Estimates for ideal, clean interfaces

Within surrogate r2SCAN+rVV10, I4/mmm Y2BiO2(103) on F-43m CuI(110) (remark: this method failed a lab check: work of separation) is found to have a work of separation W_sep of 0.6 J m-2.
Within surrogate r2SCAN+rVV10, CuZn(110) on rock salt-type LiF(110) (remark: this method failed a lab check: a work of adhesion's change between two substrates) is found to have a work of separation W_sep of 0.6 J m-2.
BaSiF₆(112̄0) [R3̄m]/RbTbSe₂(101̄4) [R3̄m] was studied in surrogate r2SCAN+rVV10, where its work of separation W_sep equals 0.4 J m-2.
Sb₂S₃(100) [Pnma]/LaRhO₃(001) [Pnma] was studied in surrogate r2SCAN+rVV10, where its work of separation W_sep equals 1 J m-2.